Estimated by a model fitted to DFT

wurtzite GaN (P63mc), Mn on Ga's site next to Y on Ga's site by ML-estimated hybrid DFT (HSE06) (remark: shallow levels aren't counted) → ε(+/0) − Ev 0.88 eV
cadmium telluride, Ru_{i} diffusion, +3 charge state by surrogate DFT (r2SCAN) → migration barrier 0.96 eV
IGZO (P2/m), As_{Ga}-As_{Ga} associate, an ordered alloy by ML-predicted hybrid DFT (HSE06) → binding energy ((As_{Ga}–As_{Ga})^{2+} formed from As_{Ga}^{0} + As_{Ga}^{2+}, positive means attraction) 0.39 eV
silicon carbide (P63mc), Ni_{i} diffusion, 4H, +2 charge state by ML-predicted hybrid DFT (HSE06) → migration barrier 2.44 eV